Calculated results with some random noise added

formula, system, method, remark, +7/+5 transition level relative to the CBM (downward) [eV]
monoclinic HfO2, "extra, interstitial H atom beside C in place of one O atom", approximate HSE06, C_O–H_i(+7) may not be converged; C_O–H_i(+5) may not be converged, 4.83